Machine-learning estimates, not calculations

With ML-HSE06, we obtain for the oxygen vacancy paired with an extra, interstitial cobalt atom in monoclinic HfO2 (P21/c) a fixed-charge binding energy for v_O(0) + Co_i(-1) → v_O–Co_i(-1) of 1.25 eV.